Estimated by a model fitted to DFT

Within ML-estimated HSE06, a nearest-neighbor pair of gallium in place of one silicon atom and aluminum at a silicon site in silicon is found to have a binding energy of the -1 complex of 0.19 eV.
Sb in place of one Si atom paired with a H interstitial in 4H-SiC was studied in ML-HSE06, where its neutral-state association energy equals 2.6 eV.
Within ML-HSE06, the Br-on-O substitution directly beside one O atom in an interstitial position in polar orthorhombic HfO2 is found to have a complex binding energy, Br_O(+1) + O_i(+2) → Br_O–O_i(+3) of 0.43 eV.
The first-neighbour pair formed by the H_i defect and Sn occupying one Si site in beta-Si3N4 was studied in surrogate HSE06, where its energy gain upon Sn_Si(-2) + H_i(-1) → Sn_Si–H_i(-3) equals -0.71 eV.
Within estimated HSE06, the first-neighbour pair formed by Mo substituting for Ga and a single Ge atom replacing Ga in wurtzite GaN is found to have a charge-conserving binding energy for Ge_Ga(+1) + Mo_Ga(+1) → Ge_Ga–Mo_Ga(+2) of -0.39 eV.
Within estimated HSE06, a vacancy on the Hf site next to a V_Zr vacancy in HfZrO4 (Pc) (an ordered alloy) (remark: shallow levels aren't counted) is found to have a -1/-2 level below the conduction band minimum of 4 eV.
Within estimated r2SCAN, vacancy-mediated Cu_Cd (V_Cd partner) with charge -2 in zinc-blende CdTe is found to have an activation energy for migration of 1.21 eV.
Within estimated HSE06, Se on the O sublattice paired with Hf at a site normally held by Ti at nearest-neighbour distance in rutile TiO2 is found to have a binding energy associated with Hf_Ti(0) + Se_O(+2) → Hf_Ti–Se_O(+2) of -0.13 eV.
Within ML-HSE06, interstitial N next to Ti at a site normally held by Ga in zinc-blende GaAs (F-43m) is found to have an equilibrium binding energy at mid-gap of 1.03 eV.
The Mn_Al substitutional defect and Ga substituting for Al side by side in theta-Al2O3 was studied in estimated HSE06, where its defect-pair binding energy for Ga_Al(0) + Mn_Al(-1) → Ga_Al–Mn_Al(-1) equals -0.03 eV.
Within estimated HSE06, the nearest-neighbour pair of the Ni-on-Zr substitution and substitutional F on the O site in monoclinic ZrO2 (remark: shallow levels aren't counted) is found to have a thermodynamic charge transition level (+1/0) from the valence band of 1.27 eV.
Sodium migration by the vacancy mechanism in GaP (F-43m) (zinc-blende, on Ga's site, paired with a vacancy of Ga, charge -5) was studied in ML-predicted HSE06, where its long-range migration barrier equals 2.21 eV.